| compound | symmetry | functional | mdh* [m₀] |
|---|---|---|---|
| LaPO4 | I4_1/amd, #141 | ML-r²SCAN | 6 |
| Sb2Si3S6 | Pmna, #53 | ML-r2SCAN+rVV10 | 1.6 |
| Mg6GeVO8 | Cmmm, #65 | ML-r2SCAN+U | 8 |
| Cs4Pd6Se7S | I4_1/a, #88 | ML-r2SCAN+rVV10 | 5 |